Machine-learning estimates, not calculations

## zinc-blende ZnS (space group F-43m), Na on Zn's site next to Re on Zn's site
ML-estimated HSE06 results
remark: shallow levels aren't counted
acceptor ionization energy (0/1−): 2.81 eV

## cubic Sc2O3 (space group Ia-3), Be on Sc's site next to Cl on O's site
surrogate HSE06 results
binding energy (energy released on pairing) for Be_Sc^1- + Cl_O^0 → (Be_Sc-Cl_O)^1-: 1.5 eV

## zincblende gallium phosphide (space group F-43m), Zr_i migration, doubly positive
ML-estimated r²SCAN results
migration barrier: 1.74 eV

## monoclinic zirconium dioxide (space group P21/c), W_i migration, triply positive
ML-estimated r²SCAN results
migration barrier: 2.62 eV